Machine-learning estimates, not calculations

Task: estimate the estimated r2SCAN+rVV10 result for Hf$_{5}$Al$_{3}$N(10-10) (P6$_{3}$/mcm) on top of Ti$_{3}$AlN(110) (Pm-3m).
Answer: work of separation 3.69 J m-2

Task: estimate the estimated r2SCAN+rVV10 result for Zr(10-10) (P6$_{3}$/mmc) on top of Rb$_{2}$PtC$_{2}$(10-10) (P-3m1) (remark: this method failed a lab check: work of separation).
Answer: work of separation 0.91 J m-2

Q: What does estimated r2SCAN+rVV10 give for BaPd(010) (Cmcm) on top of TaNi$_{3}$(010) (Pmmn)?
A: The work of separation is 2.42 J m-2.

Task: estimate the estimated r2SCAN+rVV10 result for Ni$_{2}$In$_{3}$(01-11) (P-3m1) on top of IrO$_{2}$(110) (P4$_{2}$/mnm).
Answer: work of separation 2.26 J m-2

Q: What does estimated r2SCAN+rVV10 give for F-43m InP(100) on Fm-3m AgBr(110)?
A: The work of separation is 1.05 J m-2.

Task: estimate the estimated r2SCAN+rVV10 result for LaAlO$_{3}$(110) (Pm-3m) on top of PtO$_{2}$(100) (Pnnm).
Answer: work of separation 3.19 J m-2

Q: What does estimated r2SCAN+rVV10 give for SrS$_{2}$(001) (I4/mcm) on top of ZnSe$_{2}$(100) (Pa-3)?
A: The work of separation is 0.65 J m-2.

Q: What does estimated r2SCAN+rVV10 give for YGe$_{3}$(021) (Cmcm) on top of Nb$_{6}$C$_{5}$(11-1) (C2/m)?
A: The work of separation is 2.8 J m-2.

Q: What does estimated r2SCAN+rVV10 give for Ti$_{3}$O(10-10) (P-31c) on top of RbAlF$_{4}$(100) (P4/mbm) (remark: this method failed a lab check: work of separation)?
A: The work of separation is 0.93 J m-2.

Q: What does estimated r2SCAN+rVV10 give for TbZn(100) (Pm-3m) on top of SiO$_{2}$(110) (I-42d) (remark: this method failed a lab check: work of separation)?
A: The work of separation is 3.26 J m-2.

Q: What does estimated r2SCAN+rVV10 give for Al(111)/SrSnO$_{3}$(001) (remark: this method failed a lab check: a work of adhesion's change between two substrates)?
A: The work of separation is 2.23 J m-2.

Task: estimate the estimated r2SCAN+rVV10 result for Zr$_{2}$Si(101) (I4/mcm) on top of GaP(100) (F-43m) (remark: this method failed a lab check: work of separation).
Answer: work of separation 3.06 J m-2

Task: estimate the estimated r2SCAN+rVV10 result for AuSn$_{4}$(010) (Ccce) on top of SrNbO$_{3}$(010) (Pnma).
Answer: work of separation 1.17 J m-2

Q: What does estimated r2SCAN+rVV10 give for KI(110) (Fm-3m) on top of HfZrO$_{4}$(001) (P2$_{1}$) [ferroelectric hafnia (100)]?
A: The work of separation is 0.4 J m-2.

Task: estimate the estimated r2SCAN+rVV10 result for P42/mnm TaO2(110) on I4/mmm Mn2Au(110).
Answer: work of separation 1.61 J m-2

Task: estimate the estimated r2SCAN+rVV10 result for Pbcn W2C(111) on Cmmm CdUO4(010) (remark: this method failed a lab check: work of separation).
Answer: work of separation 2.47 J m-2